{"compound": "Zn3Ag2Fe2O5Se2", "space_group": "C2/m", "method": "ML-r2SCAN meta-GGA", "hole effective mass [m0]": 1.18}
{"compound": "amorphous Te38Se58Si4", "method": "ML-r²SCAN+rVV10", "remark": "a learned potential made the glass", "mass density [g/cm³]": 4.84}
{"compound": "a-SiNbLaZrOx (Si:Nb:La:Zr = 57:24:12:7)", "method": "ML-r²SCAN with HSE06's shift", "remark": "a learned potential made the glass; this method failed a lab check", "predicted optical band gap E_g from the Tauc plot [eV]": 4.75}
{"compound": "amorphous La41Co31Zr28 oxide", "method": "ML-r²SCAN+rVV10", "remark": "a learned potential made the glass", "formation energy per atom [eV/atom]": -3.24}
{"compound": "BaZnNb₂", "space_group": "P2₁/m", "method": "ML-HSE06 hybrid DFT", "predicted band-gap energy [eV]": 0.00}
{"compound": "monolayer PtS2 on Ti3C2Cl2", "method": "ML-r²SCAN+rVV10", "work of separation without relaxation [J/m2]": 0.23}
{"compound": "TaSbO₅", "space_group": "P2₁/c", "system": "(101) surface", "method": "ML-r2SCAN meta-GGA", "ionization potential (IP) [eV]": 7.28}
{"compound": "Y₂ScRu", "space_group": "Pnma", "system": "(101) surface", "method": "ML-r²SCAN+rVV10", "workfunction [eV]": 3.07}
{"compound": "Ca₈Al₂CuAuN₄", "space_group": "Amm2", "method": "ML-r2SCAN meta-GGA", "modulus of rigidity (G) [GPa]": 33.7}
{"compound": "Sc₂NiPd₅", "space_group": "Pbam", "method": "ML-r2SCAN meta-GGA", "modulus of rigidity (G) [GPa]": 66}
{"compound": "SrO(001) covered by Os(0001)", "method": "ML-r²SCAN+rVV10", "remark": "this method failed a lab check", "ideal work of separation (W_sep) [J/m2]": 0.96}
{"compound": "a-ZrSiBOx (Zr:Si:B = 50:37:13)", "method": "ML-r²SCAN+rVV10", "remark": "a learned potential made the glass", "Young's modulus (Y) [GPa]": 89}